The ML-estimated average volume per atom of F4NaNp3Se7 at room temperature is 22 Å³/atom.